Machine-learning estimates, not calculations

Compound & Theory & Remark & Ideal work of separation [J m⁻²] \\
\hline
monoclinic Hf2Te(001)/orthorhombic Ag3Sn(001) junction & ML-r2SCAN+rVV10 & - & 1.1 \\
413 MAX phase AlTi4N3(0001)/cubic BaMoO3(111) junction & ML-r2SCAN+rVV10 & - & 3.2 \\
cubic LaRu2(111)/ilmenite-type CaSnO3(01-12) junction & ML-r2SCAN+rVV10 & this method failed a lab check: work of separation & 1.9 \\
cubic LuMg(111)/C15 NdPt2(111) junction & ML-r2SCAN+rVV10 & - & 3.8 \\
cubic SrTl(100)/rock-salt NdTe(100) junction & ML-r2SCAN+rVV10 & - & 0.9 \\
antiperovskite Ti3AlN(100)/SiO2(100) [P41212] junction & ML-r2SCAN+rVV10 & this method failed a lab check: work of separation & 2.5 \\
Fm-3m K2S(110) on Fm-3m PbS(110) & ML-r2SCAN+rVV10 & - & 0.6 \\
cubic TbHg(110)/rutile IrO2(110) junction & ML-r2SCAN+rVV10 & - & 4.2 \\
rhombohedral ZnPtF6(01-12)/rhombohedral NaScO2(0001) junction & ML-r2SCAN+rVV10 & - & 1 \\
cubic LiZn(110)/oP10-CrB4(100) junction & ML-r2SCAN+rVV10 & - & 3.1 \\
orthorhombic Bi2GeO5(100)/tetragonal WO3(001) junction & ML-r2SCAN+rVV10 & - & 1 \\
cubic V3Sn(100)/tetragonal PdHg(101) junction & ML-r2SCAN+rVV10 & - & 2.5 \\
P42/mnm MoO2(101) on P4/mmm TiAlN2(001) [rock salt (100)] & ML-r2SCAN+rVV10 & - & 2.9 \\
Fm-3m PaAs(100) on F-43m ZnSe(110) & ML-r2SCAN+rVV10 & this method failed a lab check: work of separation & 0.9 \\
tetragonal TaO2(101)/hexagonal Co(0001) junction & ML-r2SCAN+rVV10 & - & 2.8 \\
tetragonal ZrSiS(001)/L12 Ni3Si(110) junction & ML-r2SCAN+rVV10 & - & 2.3 \\